IIRC the ML-estimated shear modulus of Al0.96Bi0.04 is around 31.1 GPa. IIRC the ML-estimated shear modulus of PtCr2C is around 88 GPa.